Values estimated by a neural network for known or invented materials (not simulated directly)

With ML-r2SCAN meta-GGA, we obtain for monoclinic Ta2AlSn2Ge4 [Cm, monoclinic] a G-modulus of 76 GPa.
With ML-r2SCAN meta-GGA, we obtain for orthorhombic Se5Ir3 [Cmmm, orthorhombic] a G-modulus of 63 GPa.
Calculations on rhombohedral Cr3RuSe8 [R3, rhombohedral] with ML-r²SCAN+rVV10 yield a G-modulus of 23.7 GPa.
Calculations on rhombohedral W2SbTe [R-3m, rhombohedral] with ML-r2SCAN meta-GGA yield a G-modulus of 23.7 GPa.
With ML-r²SCAN+rVV10, we obtain for MgBe2Cd2S5 [Cmc21] a G-modulus of 29.9 GPa.
With ML-r2SCAN meta-GGA, we obtain for trigonal HfTa2C3 [P-3m1, trigonal] a G-modulus of 230 GPa.
Calculations on monoclinic Ag2CuO4 [Pc, monoclinic] with ML-r²SCAN+rVV10 yield a G-modulus of 37.9 GPa.
Calculations on orthorhombic BaRhTe [Pnma, orthorhombic] with ML-r2SCAN meta-GGA yield a G-modulus of 23.3 GPa.
Calculations on trigonal TbTi4Ga3Ni4B [P3m1, trigonal] with ML-r2SCAN meta-GGA yield a G-modulus of 78 GPa.
Calculations on monoclinic ordered Np2Te0.75S2.25 [C2, monoclinic] with ML-r2SCAN meta-GGA yield a G-modulus of 32.3 GPa.
With ML-r²SCAN+rVV10, we obtain for orthorhombic SmIn2Bi2As [Cmc21, orthorhombic] a G-modulus of 22.1 GPa.
Calculations on tetragonal Cu4SnTe5 [I-4, tetragonal] with ML-r²SCAN+rVV10 yield a G-modulus of 19.2 GPa.
Calculations on SrNiAs2O7 [P-1] with ML-r²SCAN+U yield a G-modulus of 39.4 GPa.
With ML-r2SCAN meta-GGA, we obtain for triclinic Ni2AlMnO6 [P-1, triclinic] a G-modulus of 108 GPa.
With ML-r2SCAN meta-GGA, we obtain for cubic Y4Ir7Ge6 [Im-3m, cubic] a G-modulus of 104 GPa.
With ML-r2SCAN meta-GGA, we obtain for monoclinic Ba9Y3Si8Ir4 [C2/m, monoclinic] a G-modulus of 18.7 GPa.